Rough figures, taken from calculations and perturbed at random.

For reference, the approximate r²SCAN+rVV10 with HSE06 band edges band offset CBM(top layer) − CBM(bottom layer) for the 2D heterostructure BN/In2Se3-tet is 2.7 eV.
Going by approximate HSE06 hybrid DFT, the binding energy of the complex (positive = bound) for neutral defects for N on O's site next to Si on Ga's site in beta-Ga2O3 (C2/m) should be about 1.8 eV.
In the approximate r2SCAN meta-GGA description of the Ge/Si(111) heterojunction with Br incorporated interstitially at the interface (1.95×10¹⁴ per cm²) (remark: another sort of site lies lower), the interface segregation energy E_seg with respect to bulk Ge is about -0.02 eV.
For the E_seg,min of Cu alloyed with Mn (T = 900 K), approximate r2SCAN meta-GGA yields about -0.5 eV.
The approximate HSE06 hybrid DFT value of the solute energy relative to the main interface site (substituted for Ga, second atomic layer on the GaSb side) for Si in place of Ga at the interface of InAs on GaSb(001) (1.33×10¹⁴ per cm²) is 0.00 eV.
Here the dopant energy at the interface relative to that in bulk GaAs for Se in place of As at the interface of Al0.25Ga0.75As on GaAs(001) (1.56×10¹⁴ per cm²) is given by approximate HSE06 hybrid DFT as 0.02 eV.
The predicted transition level (2-/0) above Ev for O_{i}–C_{Si} in beta-Si3N4 (remark: C_Si–O_i(0) can rearrange into a lower defect; C_Si–O_i can rearrange into a lower defect), using approximate PBE0, is 3.30 eV.
For diffusion of interstitial Fe in cubic BN (No. 216, zinc-blende, q=0, unpaired electrons: 2), the migration energy (Em) for three-dimensional transport at the approximate HSE06 hybrid DFT level of theory is 1.1 eV.
